Output of a DFT surrogate for known or invented materials

La$_{6}$Ir$_{3}$Zn (P2$_{1}$/m, No. 11)
functional: ML-r²SCAN
density: 8.3 g/cm³

HfMn$_{3}$In$_{6}$Pd$_{6}$ (I4cm, No. 108)
functional: ML-r²SCAN
density: 10 g/cm³